Machine-learning estimates, not calculations

formula	symmetry	system	functional	remark	result
ferroelectric orthorhombic HfO₂	-	aluminum–lutetium complex (Al_Hf–Lu_Hf)	ML-predicted HSE06	shallow levels aren't counted	transition level above valence band (0/-2) 1.44 eV
4H-CSi	-	nitrogen–selenium complex (N_C–Se_C)	estimated HSE06	-	binding energy (positive if they attract) (N_C(+1) + Se_C(0) + e⁻ → N_C–Se_C(0)) 0.42 eV
C	Fd-3m	N on C's site next to interstitial Na	ML-HSE06	shallow levels aren't counted	transition level above valence band (+1/0) 2.72 eV
monoclinic ZrO2	P21/c	La on Zr's site next to a vacancy of Zr	ML-estimated HSE06	-	binding energy (positive if they attract) (La_Zr(-1) + v_Zr(-2) → La_Zr–v_Zr(-3)) 0.65 eV